Learned estimates of DFT results for materials that may not exist

When SSnY2 (space group P4/mmm) is calculated with ML-r2SCAN+rVV10, the bulk modulus is 74 GPa. When the (001) surface of Hf3CrCo4Ni2Rh6 (space group P1) is calculated with ML-r2SCAN+rVV10, the WF is 4.66 eV. When AsK12Sb3Se2Zn2 (space group Immm) is calculated with ML-HSE, the predicted energy gap is 1.37 eV. We ran ML-r2SCAN+U on Cs2F8UZr (space group P2_1) and found that its m_h* is 24.7 m_0. When KAgPdF6 (space group P-31c) is calculated with ML-r²SCAN, the m_h* is 17.0 m_0. When the (10-1) surface of Bi3TiAsO9 (space group P21) is calculated with ML-r²SCAN, the surface energy per unit area is 0.71 J m-2. When CsO5Sr2Ta (space group Immm) is calculated with ML-r²SCAN, the CBM effective mass is 1.14 m_0. We ran ML-r2SCAN+rVV10 with HSE06 band edges on the CaCd2P2(0001) (P-3m1)/Bi4Ge3O12(100) (I-43d) heterojunction and found that its valence band offset of CaCd2P2 with respect to Bi4Ge3O12 is 2.54 eV. When Mn5O4 (space group R3m) is calculated with ML-r2SCAN+U, the formation energy per atom is -1.67 eV per atom. When Sn as a dilute alloying solute in hafnium (space group P6_3/mmc) is calculated with ML-r²SCAN, the enthalpy of solution from the pure element is -0.83 eV. When a EuSi2/CdTe(110) Schottky contact is calculated with ML-r²SCAN, the interfacial energy γ is -0.32 J m-2. We ran ML-HSE06 + SOC on the interface of Al0.9375In0.0625Sb with Ga0.9375In0.0625Sb, pseudomorphic on GaSb(110) (remark: this method failed a lab check) and found that its conduction band offset of In0.0625Ga0.9375Sb with respect to In0.0625Al0.9375Sb is -0.45 eV. When AlCaO6ScTi (space group R3) is calculated with ML-r²SCAN, the predicted energy gap is 3.96 eV. When Cu4S7Si2Zn (space group Cc) is calculated with ML-HSE, the formation energy per atom is -0.64 eV per atom. When the (111) facet of InLiSr3 (space group Cmcm) is calculated with ML-r²SCAN, the WF is 2.58 eV. When the (31-1) surface of Pt2GeO6 (space group C2/m) is calculated with ML-r²SCAN, the E_vac − E_VBM is 6.79 eV. When BeRbSbTe3 (space group P2_1/m) is calculated with ML-r2SCAN+rVV10, the CBM effective mass is 0.35 m_0. When La in Mo at 500 K is calculated with ML-r²SCAN, the segregation free energy at grain boundaries (ΔF_seg) is -2.16 eV. When the H interstitial (H(i)) in AgAl2CuO4 (space group P-6m2) is calculated with ML-r2SCAN with HSE06 band edges (remark: further charges may be stable), the ε(0/-) − E_v is 2.15 eV. When KBaPrWO6 (space group F-43m) is calculated with ML-r2SCANh, the formation energy per atom is -2.88 eV per atom. We ran ML-r²SCAN on amorphous W80B12Si8 (remark: a learned potential made the glass) and found that its energy of formation is 0.24 eV per atom. We ran ML-HSE on CaF4Ni (space group I4_1md) and found that its predicted energy gap is 6.50 eV. When amorphous La49Al38Si11Ti2 oxide is calculated with ML-r²SCAN (remark: a learned potential made the glass), the predicted bandgap with tail states is 4.08 eV. We ran ML-r²SCAN on antimony in ruthenium at 700 K and found that its segregation free energy at grain boundaries (ΔF_seg) is -0.77 eV.